compound & symmetry & case & functional & remark & result \\
\hline
monoclinic lanthanum monosilicate & - & V_O & ML-r2SCAN with HSE06 band edges & further charges may be stable & transition level above valence band (0/-1) 5.65 eV \\
aluminium & - & dilute La solute & ML-r2SCAN & - & heat of solution from its element 0.45 eV \\
Al₃Sb & Pmmn & V_Al⁰, Al-rich regime & ML-r2SCAN & - & defect formation energy 0.05 eV \\
β-In₀.₅Al₀.₅GaO₃/β-Ga₂O₃ interface, strained to β-Al₀.₅Ga₁.₅O₃ (2̄01) & - & - & an ML model of a dielectric-dependent hybrid + spin-orbit coupling & this method failed a lab check & hole barrier from the first layer into the second 0.44 eV \\